Estimates, from a fitted model

For each compound: ML-estimated highest phonon frequency [cm-1]; ML-estimated formation enthalpy [eV/atom]; ML-estimated shear modulus [GPa]; ML-estimated point of fusion [K]
AgBi(PtS3)2 364, -0.30, 24.0, 1055
WRb2F6 599, -2.90, 13.8, 903
Al3O8 982, -2.24, 103, 1318
Hg0.03Ne0.97 1110, -1.49, 1.82, 32.3
ZnP2S6 590, -0.44, 8.8, 767
Bi1.92Sb0.08WO10Te2 895, -1.48, 31.6, 1104
Hg3I7Br 194, -0.36, 5.7, 511
CoK3NCl4O3 1134, -1.46, 7.6, 641
Rh2CoMnO6 661, -1.30, 72, 1587
Nb2Mn3O8 (I4_1/a) 794, -2.53, 56, 1691
Tm2Pb2S7 376, -1.21, 29.7, 1327
PdNa2Br4 260, -1.27, 8.1, 679
CaRu0.66Pt0.34O3 684, -2.03, 67, 1733
Ce2As2Se 211, -1.64, 39.3, 1916
K2.1I0.9TeH 1480, -1.02, 5.8, 669
CoN3 1715, 0.52, 69, 845